{"compound": "Sc3Mg3IrCa2", "space_group": "No. 189", "method": "ML-DFT-r2SCAN", "plasma energy [eV]": 2.8}
{"compound": "Ag2NiGeS4", "space_group": "P1", "system": "S migration by the interstitial mechanism, path: the easiest", "method": "ML-r²SCAN on a learned potential's paths", "migration energy [eV]": 0.5}
{"compound": "amorphous Sb75Sr17B8 oxide", "method": "ML-DFT-r2SCAN", "remark": "a learned potential made the glass", "static dielectric constant": 14}
{"compound": "W–Na–O glass (22.2 at.% W, 7.4 at.% Na and 70.4 at.% O)", "method": "ML-r²SCAN with HSE06's shift", "remark": "a learned potential made the glass; this method failed a lab check", "estimated optical band gap (Tauc) [eV]": 4.2}
{"compound": "Li4SnC4", "space_group": "No. 164", "system": "V_{Sn} migration, path: the easiest", "method": "ML-r²SCAN on a learned potential's paths", "migration energy [eV]": 1.1}
{"compound": "junction between BaSnO3 and Sr0.5Pb0.5TiO3, strained to Sr0.5Pb0.5SnO3 (001)", "method": "an ML model of a dielectric-dependent hybrid + spin-orbit coupling", "remark": "this method failed a lab check", "conduction band offset Ec(second layer) − Ec(first layer) [eV]": 0.6}
{"compound": "La6ZnSi3SN9", "space_group": "No. 4", "method": "ML-HSE06 with spin-orbit coupling where it matters, averaged at 300 K, over all directions", "average hole effective mass (HSE06) [m_e]": 1.5}
{"compound": "Ba3CeS7", "space_group": "Imm2", "method": "ML-r²SCAN+rVV10", "hole effective mass [m_e]": 2.2}